amorphous As21Se57Ti22 by ML-r2SCAN+rVV10 (remark: a learned potential made the glass) → elastic modulus (E) 26.6 GPa
Sr3Al3SbSi2O14 (space group P321), Ge on Sb's site, in the growth that favours it most by ML-r2SCAN with HSE06 band edges (remark: further charges may be stable) → ΔHf (EF = E_VBM + Eg/2) 0.12 eV
film of tetragonal Mo5Si3(100) on trirutile MgSb2O6(001) by ML-r2SCAN+rVV10 (remark: this method failed a lab check) → ideal work of separation (W_sep) 3.70 J m⁻²
SrZnGe (space group No. 150) by ML-r2SCAN → bulk modulus K 49.9 GPa
largely disordered Hf3Ca on top of amorphous HfO2, with 4.5 O/nm² at the interface by ML-r2SCAN (remark: a learned potential made the glass; this method failed a lab check) → Φm,eff 3.39 eV
P3221 SiO2(01-11) on R-3m CdCN2(11-20) by ML-r2SCAN+rVV10 with HSE06 band edges → Ev(SiO2) - Ev(CdCN2) -2.52 eV
Fm-3m Al(110) on Immm Li2PdO2(011) by ML-r2SCAN+rVV10 with HSE06 band edges (remark: this method failed a lab check) → n-SBH 0.87 eV
Ta3Ru4Ge (space group No. 47) by ML-r2SCAN → bulk modulus K 261 GPa
Na2Mg2(SO4)3 (space group No. 60), Na_Mg defect by ML-HSE06 (remark: further charges may be stable) → (0/-1) CTL above the VBM 0.78 eV
CuAu(101) on La2O3(0001) (A-type sesquioxide structure) by ML-r2SCAN+rVV10 with HSE06 band edges → n-SBH 2.65 eV
Ba2InNb3O10 (space group No. 38) by ML-GW (G0W0@HSE06) → estimated energy gap 2.50 eV
V5Si3 on InGaP2(110) by ML-r2SCAN → interfacial energy 1.23 J m⁻²